Surrogate-model predictions

Compound; Method; Remark; Ideal work of separation [J/m2]
PtP2(100)/NaCl(100) junction; ML-estimated r2SCAN+rVV10; -; 0.3
Ca4P2O(101)/Cs2HgO2(101) junction; ML-estimated r2SCAN+rVV10; -; 1
Al(110)/NbAu2(10-10) junction; ML-estimated r2SCAN+rVV10; -; 3.9
Pm-3m BaNbO3(110) on P-4m2 AlInAs2(112) [zincblende (110)]; ML-estimated r2SCAN+rVV10; this method failed a lab check: work of separation; 1.4
Al(111)/KLaTe2(10-14) junction; ML-estimated r2SCAN+rVV10; this method failed a lab check: work of separation; 0.5
RuAl(110) on a Si2N2O(110) (sinoite type) substrate; ML-estimated r2SCAN+rVV10; this method failed its lab check; 2.1
ZrMo2(111)/MgAg(100) junction; ML-estimated r2SCAN+rVV10; -; 3.1
Nb5Se4(100)/YB6(110) junction; ML-estimated r2SCAN+rVV10; -; 1.1
I41md NbAs(001) on Cmcm SnSe(010); ML-estimated r2SCAN+rVV10; this method failed a lab check: work of separation; 2.8
MgTe(10-10)/BaGeF6(10-10) junction; ML-estimated r2SCAN+rVV10; -; 0.4
Mg(0001) on a Li3PO4(110) (lithiophosphate type) substrate; ML-estimated r2SCAN+rVV10; this method failed a lab check: a work of adhesion's change between two substrates; 0.4
triclinic HfZrO4(101) [baddeleyite (-101)]/SrF2(110) junction; ML-estimated r2SCAN+rVV10; -; 1.4